# Estimates from a network trained on simulations for possibly hypothetical materials (not calculations)

At the ML-r2SCAN level, a (011̄5)-oriented NiHf₃S₆ surface (R3) (from the bulk band edges) shows an ionization potential of 5.46 eV. At the ML-r2SCAN level, a (001)-oriented Rb₂CrO₄ surface (P2₁/c) (from the bulk band edges) shows an ionization potential of 5.57 eV. According to ML-HSE06, a (001)-oriented Li₅NCl₂ surface (Immm) (from the bulk band edges) has an ionization potential of 4.80 eV. According to ML-HSE06, a (110)-oriented HgTiO₃ surface (P4mm) (from the bulk band edges) has an ionization potential of 7.22 eV. At the ML-r2SCAN level, a (011)-oriented Ba₃Ca₂Ni₁₀O₁₅ surface (Immm) (from the bulk band edges) shows an ionization potential of 3.43 eV. At the ML-HSE06 level, a (112̄2)-oriented BiMgIO₆ surface (P312) (from the bulk band edges) shows an ionization potential of 7.12 eV. At the ML-HSE06 level, the (110) surface of MgFe2Se5 (Pa-3) (from the bulk band edges) shows an ionization potential of 5.96 eV. According to ML-HSE06, a (001)-oriented Ga₂CrMoO₆ surface (C2/c) (from the bulk band edges) has an ionization potential of 5.92 eV. At the ML-HSE06 level, the (0001) surface of Sc6MoO12 (R-3) (from the bulk band edges) shows an ionization potential of 7.69 eV. According to ML-HSE06, a (001)-oriented KSi₆O₃NH₂Cl₂ surface (P1̄) (from the bulk band edges) has an ionization potential of 5.36 eV. At the ML-r2SCAN+U level, a (311̄)-oriented ZrCd₂TcHgO₇ surface (C2/c) (from the bulk band edges) shows an ionization potential of 5.39 eV. At the ML-HSE06 level, the (01-12) surface of Bi3MoO6 (R-3) (from the bulk band edges) shows an ionization potential of 4.14 eV. At the ML-r2SCAN level, a (041)-oriented ZnGa₃GeP₅ surface (C222₁) (from the bulk band edges) shows an ionization potential of 5.37 eV. At the ML-r2SCAN+rVV10 level, a (101)-oriented GaCl₂ surface (Pnna) (from the bulk band edges) shows an ionization potential of 7.09 eV. According to ML-HSE06, a (010)-oriented AgCu₂(SO₄)₂(OLi)₂ surface (Cc) (from the bulk band edges) has an ionization potential of 8.17 eV. At the ML-HSE06 level, the (010) surface of CaB4O7 (Pmn21) (from the bulk band edges) shows an ionization potential of 8.19 eV.